Estimates, from a fitted model

For each compound: ML-estimated formation enthalpy [eV atom⁻¹]; ML-estimated total thermal conductivity [W/(m K)]; ML-estimated characteristic Debye temperature [K]; ML-estimated melting point [K]
Cs2C3O2 (C2/c) -0.87, 1.38, 165, 816
SmIO -2.99, 2.85, 202, 1731
Ca2ZrNb4O14 -3.19, 1.77, 475, 1890
Fe3RhC -0.04, 11.1, 377, 1442
BaHI4Br3 -0.88, 0.459, 107, 465
ZnGe4 0.03, 13.1, 312, 667
K2Hf3TiF18 -3.76, 1.78, 279, 946
SbP -0.04, 9.2, 253, 916
Ba0.9Sr0.1O2 -2.22, 1.32, 310, 1516
LiBrO4 -0.41, 2.65, 303, 469
PdC 0.23, 26.4, 352, 1426
InCl3 -1.40, 1.69, 166, 681
Li9Hg3N5 -0.33, 4.66, 338, 1039
CsMgIn2H9 -0.07, 1.56, 215, 496
Y5Pb4 -0.67, 3.27, 200, 1631
PbGe2 0.12, 5.1, 212, 682
SrGa2Si3O10 -2.95, 2.34, 508, 1680
ScNi2In -0.48, 36.6, 345, 1612
CdPt -0.38, 156, 232, 1547
Rb2TeBr2.86Cl3.14 (Fm-3m) -1.29, 0.472, 142, 894
LuSeH -1.48, 4.84, 305, 1784
Cu8GeO6 -0.81, 1.97, 253, 1330
In7Co3 -0.06, 11.8, 283, 963
Rb7V4Zn2BiO17 -2.23, 0.97, 269, 1229
Ag0.35Bi0.539Cu0.011I2 -0.38, 0.285, 107, 644
Li3TlO2 -1.60, 2.56, 282, 972
DyScSe3 -2.01, 1.27, 252, 1718
PrRhS3 -1.45, 2.35, 336, 1615
Tb3WBr3O5 -2.92, 2.18, 257, 1710
LaAl0.34Ni4.66 -0.30, 22.3, 369, 1568
TlCl3 -0.82, 0.77, 123, 437
Pr2C2O9 -2.41, 2.66, 352, 1239